Output of a DFT surrogate for known or invented materials

WMo5Rh6 [Cmmm] by ML-DFT-r2SCAN → universal anisotropy index 0.65
Ca2B3CuSi4 [P-4m2] by ML-DFT-r2SCAN → universal anisotropy index 0.192
Zr3AlCGe [P-3m1] by ML-DFT-r2SCAN → universal anisotropy index 0.267
Na2GeN2 [P-3m1] by ML-DFT-r2SCAN → universal anisotropy index 3.5
C5H4NO3PSn [P21/c] by ML-r²SCAN+rVV10 → universal anisotropy index 4.0
CrGaNiMo2N2 [P1] by ML-DFT-r2SCAN → universal anisotropy index 0.238
BiY3Sc4O12 [Pm] by ML-DFT-r2SCAN → universal anisotropy index 0.162
Sr2In3 [Fdd2] by ML-DFT-r2SCAN → universal anisotropy index 0.253
Pd4Cu7Au [P31m] by ML-DFT-r2SCAN → universal anisotropy index 1.39
YNiGe2 [Cmcm] by ML-DFT-r2SCAN → universal anisotropy index 0.37
MnFe2SC [C2/m] by ML-DFT-r2SCAN → universal anisotropy index 0.52
SrCoPd2Ga4 [R-3m] by ML-DFT-r2SCAN → universal anisotropy index 1.50
TaIr5In4 [P4/mmm] by ML-DFT-r2SCAN → universal anisotropy index 0.51
B6H8Cu2I2O2 [P-1] by ML-r²SCAN+rVV10 → universal anisotropy index 3.0
Y7In2Ga2Cu2Te2O5 [I4/mmm] by ML-r²SCAN+rVV10 → universal anisotropy index 0.78
Y4AlAu5 [I4] by ML-DFT-r2SCAN → universal anisotropy index 0.89
Hf3PdO [Cmcm] by ML-DFT-r2SCAN → universal anisotropy index 0.233
Cd16InPd60Pt3 [R-3m] by ML-DFT-r2SCAN → universal anisotropy index 0.85
Cs2Hf2N3 [Fmm2] by ML-DFT-r2SCAN → universal anisotropy index 3.0
Ca3PdZn3 [C2/m] by ML-DFT-r2SCAN → universal anisotropy index 0.93
CuIn2B4O10 [P21/c] by ML-DFT-r2SCAN → universal anisotropy index 0.216
Ba3Ca3GaBO2 [Pm-3m] by ML-DFT-r2SCAN → universal anisotropy index 0.137
Sc6CuSi2Te6S3 [I-4] by ML-DFT-r2SCAN → universal anisotropy index 0.280
Fe5Pd7Se8 [Pm] by ML-DFT-r2SCAN → universal anisotropy index 0.47
La7Sb3W4O30 [P-1] by ML-DFT-r2SCAN → universal anisotropy index 0.41
BiSbPdPtO6 [P21/c] by ML-DFT-r2SCAN → universal anisotropy index 0.83
Co2TiO3(PO4) [Cm] by ML-r²SCAN+U → universal anisotropy index 0.90
Ga3AsS3 [Cm] by ML-DFT-r2SCAN → universal anisotropy index 0.98
Ba2NiAuZn6 [R-3m] by ML-DFT-r2SCAN → universal anisotropy index 2.21
CoPt2ZnGa2 [P-3m1] by ML-DFT-r2SCAN → universal anisotropy index 2.32
Y3Al3Cu3Si2PdRh [C2/m] by ML-DFT-r2SCAN → universal anisotropy index 0.32
ZrNb3Sn2C2 [P3m1] by ML-DFT-r2SCAN → universal anisotropy index 0.45